## Y$_{2}$Cu$_{3}$Pd$_{5}$ in No. 72
ML-r²SCAN results
opaque-surface solar absorptance α$_{sol}$: 39.6 %

## Sc$_{4}$AgCu$_{2}$Al in No. 166
ML-r²SCAN results
opaque-surface solar absorptance α$_{sol}$: 45.8 %

## Hf$_{2}$Nb$_{3}$Ru$_{3}$ in No. 47
ML-r²SCAN results
opaque-surface solar absorptance α$_{sol}$: 38.8 %

## SrGa$_{3}$Be in No. 107
ML-r²SCAN results
opaque-surface solar absorptance α$_{sol}$: 39.4 %

## ZrPd$_{5}$Pt$_{6}$ in No. 71
ML-r²SCAN results
opaque-surface solar absorptance α$_{sol}$: 29.0 %

## Hf3Cu4Ga4 in Immm
ML-r²SCAN results
opaque-surface solar absorptance α$_{sol}$: 45.4 %

## MnAl$_{3}$Fe$_{3}$NiRh$_{7}$ in No. 123
ML-r²SCAN results
opaque-surface solar absorptance α$_{sol}$: 43.1 %

## Mg2Pt5Te2 in Cmmm
ML-r²SCAN results
opaque-surface solar absorptance α$_{sol}$: 40.6 %

## Ti8ZrAg3 in P4/mmm
ML-r²SCAN results
opaque-surface solar absorptance α$_{sol}$: 38.9 %

## Mg2TiRh5Si2 in P4/mbm
ML-r²SCAN results
opaque-surface solar absorptance α$_{sol}$: 45.4 %

## Y$_{2}$Pd$_{4}$InSn in No. 164
ML-r²SCAN results
opaque-surface solar absorptance α$_{sol}$: 38.8 %

## monoclinic Ni2IrRuPt4 in C2/m, monoclinic
ML-r²SCAN results
opaque-surface solar absorptance α$_{sol}$: 22.4 %

## La2ScRh9 in P4/mmm
ML-r²SCAN results
opaque-surface solar absorptance α$_{sol}$: 34.2 %

## TiMoFeC in No. 187
ML-r²SCAN results
opaque-surface solar absorptance α$_{sol}$: 41.4 %

## LaCuSi$_{2}$ in No. 63
ML-r²SCAN results
opaque-surface solar absorptance α$_{sol}$: 42.1 %

## VNi$_{5}$O in No. 123
ML-r²SCAN results
opaque-surface solar absorptance α$_{sol}$: 35.2 %

## SrSmPt in No. 59
ML-r2SCAN+rVV10 results
opaque-surface solar absorptance α$_{sol}$: 43.9 %

## YSc$_{2}$ in No. 227
ML-r²SCAN results
opaque-surface solar absorptance α$_{sol}$: 45.0 %

## TaPt$_{2}$Cu$_{2}$ in No. 12
ML-r²SCAN results
opaque-surface solar absorptance α$_{sol}$: 44.8 %

## TiGa5 in C2/m
ML-r²SCAN results
opaque-surface solar absorptance α$_{sol}$: 33.7 %

## Mn$_{6}$CoRh in No. 123
ML-r²SCAN results
opaque-surface solar absorptance α$_{sol}$: 42.8 %

## La$_{6}$Al$_{6}$Sn$_{3}$Te$_{3}$Pd$_{2}$Ru$_{10}$ in No. 225
ML-r²SCAN results
opaque-surface solar absorptance α$_{sol}$: 48.8 %

## Mg2Ni5Bi4BO17 in P3m1
ML-r2SCAN+U results
opaque-surface solar absorptance α$_{sol}$: 79.8 %

## V4W4Ti3 in I4/mmm
ML-r²SCAN results
opaque-surface solar absorptance α$_{sol}$: 37.3 %

## Hf$_{2}$TiSi$_{3}$ in No. 38
ML-r²SCAN results
opaque-surface solar absorptance α$_{sol}$: 45.1 %

## BaF$_{9}$Al$_{2}$ in No. 141
ML-r²SCAN results
opaque-surface solar absorptance α$_{sol}$: 84.5 %

## HgSiTe2 in I4/mcm
ML-r2SCAN+rVV10 results
opaque-surface solar absorptance α$_{sol}$: 60.7 %

## RhIr$_{5}$Ge$_{4}$ in No. 123
ML-r²SCAN results
opaque-surface solar absorptance α$_{sol}$: 37.9 %

## Sr$_{2}$Rh$_{3}$ in No. 64
ML-r²SCAN results
opaque-surface solar absorptance α$_{sol}$: 42.0 %

## MgIn2Sc6 in Pmc21
ML-r²SCAN results
opaque-surface solar absorptance α$_{sol}$: 44.9 %

## PrNi$_{5}$In$_{4}$ in No. 123
ML-r²SCAN results
opaque-surface solar absorptance α$_{sol}$: 40.8 %

## YNi$_{4}$Zn in No. 65
ML-r²SCAN results
opaque-surface solar absorptance α$_{sol}$: 35.1 %